# Values estimated by a neural network for real and hypothetical materials (not calculations)

SnIn2MgAs4 (space group I-42m), nitrogen at the arsenic position, in the growth that favours it most by ML-r2SCAN+rVV10 with HSE06 band edges (remark: further charges may be stable) → formation energy with the Fermi level at midgap 2.14 eV